Estimated by a model fitted to DFT

[estimated HSE06] Si-I, niobium-palladium pair (Nb_Si–Pd_Si): binding energy (positive if they attract) (Nb_Si(0) + Pd_Si(-1) → Nb_Si–Pd_Si(-1)) = 1.09 eV
[ML-HSE06] 4H-SiC in P6₃mc, no. 186, beryllium-germanium pair (Be_C–Ge_C): binding energy (positive if they attract) (Be_C(+1) + Ge_C(+1) → Be_C–Ge_C(+2)) = 1.2 eV
[ML-predicted HSE06] beta-Si₃N₄, germanium-sulfur pair (Ge_Si–S_N): binding energy (positive if they attract) (Ge_Si(0) + S_N(-1) → Ge_Si–S_N(-1)) = 2.02 eV
[ML-estimated HSE06] tetragonal rutile SnO₂, beryllium-niobium pair (Be_Sn–Nb_Sn): binding energy (positive if they attract) (Be_Sn(+1) + Nb_Sn(+1) → Be_Sn–Nb_Sn(+2)) = 0.12 eV
[estimated HSE06] CuAu-I ordered GaInAs₂, carbon-niobium pair (C_As–Nb_Ga), ordered alloy structure: binding energy (positive if they attract) (Fermi level at mid-gap) = 0.72 eV
[estimated HSE06] β-Ga₂O₃, iron-molybdenum pair (Fe_Ga–Mo_Ga): binding energy (positive if they attract) (Fe_Ga(0) + Mo_Ga(+2) → Fe_Ga–Mo_Ga(+2)) = 0.09 eV
[surrogate HSE06] zinc blende InP in F-43m, no. 216, iron-hydrogen pair (Feᵢ–Hᵢ): binding energy (positive if they attract) (Fermi level at the valence band's top) = -0.35 eV
[estimated HSE06] HfO2 in Pca21, Al on Hf's site next to Se on O's site: binding energy (positive if they attract) (Al_Hf(-1) + Se_O(+4) → Al_Hf–Se_O(+3)) = 3.05 eV
[estimated HSE06] ZnGaInO₄ in P2/m, no. 10, calcium-oxygen pair (Ca_Ga–Oᵢ), ordered alloy structure: binding energy (positive if they attract) (Fermi level at mid-gap) = 0.27 eV
[ML-predicted HSE06] zinc blende GaAs in F-43m, no. 216, aluminum-sulfur pair (Al_Ga–S_As): binding energy (positive if they attract) (Al_Ga(0) + S_As(+1) → Al_Ga–S_As(+1)) = 0.07 eV
[ML-estimated HSE06] zircon-type ZrSiO₄, silver-fluorine pair (Ag_Zr–F_O): binding energy (positive if they attract) (Ag_Zr(-3) + F_O(+1) → Ag_Zr–F_O(-2)) = 1.67 eV
[ML-estimated HSE06] low quartz (SiO₂), tin-yttrium pair (Sn_Si–Y_Si): binding energy (positive if they attract) (Fermi level at the conduction band's bottom) = -0.99 eV